Surrogate-model predictions

Calculations on Be on Hf's site next to Lu on Hf's site in monoclinic HfO2 with estimated HSE06 yield a pair binding energy (Be_Hf(-2) + Lu_Hf(-1) → Be_Hf–Lu_Hf(-3)) of -0.15 eV.